At the ML-r²SCAN+rVV10 level, Si0.9Ti0.1O0.56N0.96 glass (remark: a learned potential made the glass) shows a formation energy per atom of -1.74 eV/atom.
According to ML-r²SCAN+rVV10, amorphous In83Mg17 oxide (remark: a learned potential made the glass) has a formation energy per atom of -1.93 eV/atom.
At the ML-r2SCAN level, glassy Mo51B34Cr15 (remark: a learned potential made the glass) shows a formation energy per atom of 0.02 eV/atom.
At the ML-r²SCAN+rVV10 level, TeO2-In2O3-ZnO glass (molar ratio 51.8:17.6:30.6) (remark: a learned potential made the glass) shows a formation energy per atom of -1.47 eV/atom.
According to ML-r²SCAN+rVV10, Se44Ge29Te27 glass (remark: a learned potential made the glass) has a formation energy per atom of -0.10 eV/atom.
At the ML-r²SCAN+rVV10 level, amorphous Y36Al25La21Ta18 oxynitride with 19% N (remark: a learned potential made the glass) shows a formation energy per atom of -3.17 eV/atom.
According to ML-r²SCAN+rVV10, amorphous Al81Mg13Hf6 oxide (remark: a learned potential made the glass) has a formation energy per atom of -3.24 eV/atom.
According to ML-r²SCAN+rVV10, SiO2-Y2O3-BaO glass (molar ratio 83.7:8.7:7.6) (remark: a learned potential made the glass) has a formation energy per atom of -3.14 eV/atom.